MoBaO4 (R-3m) by ML-HSE06 → electronic polarizability 10.5 Å³ per formula unit
PtNbGaCo (P4mm) by ML-r²SCAN → Fermi velocity vF (rms) 5.38 ×10⁵ m/s
Rh2Pt2Co5Al2La2 (P-43m) by ML-r²SCAN → largest sphere-integrated spin magnetic moment 1.89 μ_B
MoNi40Al17O21 (C2/m) by ML-r²SCAN → Im(ε) at 633 nm 13.4
Mg4Pd15Mn (P4/mmm) by ML-r²SCAN → spin polarization of the current 10 %
C26Ag30Co2N16O6 (P-1) by ML-r2SCAN+rVV10 → linear pressure coefficient of Eg -29 meV/GPa
CrAuF6 (R-3) by ML-r²SCAN → cv at 298 K 0.457 J/g·K
SeGe2I6 (P-31m) by ML-r2SCAN+U+rVV10 shifted to the HSE06 gap → index of refraction for c-polarized light (589 nm) 3.05
VCoCeO5 (P-1) by ML-r2SCAN+U shifted to the HSE06 gap → direct optical absorption coefficient α at λ = 589 nm 0.0 per μm
Cu4CoHf2B (Pmmm) by ML-r²SCAN → reflectivity (450 nm) 52.2 %
ordered Ba0.5Sr0.5LiSiAgF8 (Pm) by ML-r²SCAN → average sound velocity 2.32 km/s
SbSe2Cl2 (C2/m) by ML-r2SCAN+rVV10 → transverse elastic wave velocity vt 1.48 km/s